crystal	space group	method	result
Sc3B16As3O14	Pmn21	ML-r²SCAN, quasi-harmonic to first order	mean linear thermal expansion coefficient at 300 K from r2SCAN 3.5 10⁻⁶/K
Cu3SrBa	P3m1	ML-r²SCAN, quasi-harmonic to first order	mean linear thermal expansion coefficient at 300 K from r2SCAN 17.5 10⁻⁶/K
Ti9TeSe17	Cm	ML-r²SCAN, quasi-harmonic to first order	mean linear thermal expansion coefficient at 300 K from r2SCAN 16.0 10⁻⁶/K
In9MnHfN4	C222	ML-r²SCAN, quasi-harmonic to first order	mean linear thermal expansion coefficient at 300 K from r2SCAN 13.7 10⁻⁶/K
Cd4TiZrO8	R-3	ML-r2SCAN meta-GGA	average linear thermal expansion coefficient at 300 K 8.2 10⁻⁶/K
CuGePSe	R3m	ML-r2SCAN meta-GGA	average linear thermal expansion coefficient at 300 K 8.3 10⁻⁶/K
NiCoLaSb2	I-4m2	ML-r²SCAN, quasi-harmonic to first order	mean linear thermal expansion coefficient at 300 K from r2SCAN 12.4 10⁻⁶/K
Zn2CaO3	R-3m	ML-r²SCAN+U	average linear thermal expansion coefficient at 300 K 12.2 10⁻⁶/K
W3Zr	Fm-3m	ML-r2SCAN meta-GGA	average linear thermal expansion coefficient at 300 K 5.3 10⁻⁶/K
Ga2MnMg8Se7S5	C2/c	ML-r²SCAN+rVV10	average linear thermal expansion coefficient at 300 K 9.8 10⁻⁶/K
NiCo7Ge16	R-3c	ML-r²SCAN, quasi-harmonic to first order	mean linear thermal expansion coefficient at 300 K from r2SCAN 12.0 10⁻⁶/K
L21 Rh2InHf	-	ML-r²SCAN, quasi-harmonic to first order	mean linear thermal expansion coefficient at 300 K from r2SCAN 10.1 10⁻⁶/K